{"formula": "monoclinic La4Al5Ni10Pt5 intermetallic", "sg": "Cm, no. 8", "xc": "ML-r2SCAN", "bare plasma frequency ωpl [eV]": 2.58}
{"formula": "tetragonal Ca4Fe3Ga intermetallic", "sg": "P4/mmm, no. 123", "xc": "ML-r2SCAN", "bare plasma frequency ωpl [eV]": 3.06}